Estimated by a model fitted to DFT

Ni2In3(10-10) covered by ScGe2(010) / ML-predicted r²SCAN+rVV10 / W_sep 2.38 J/m2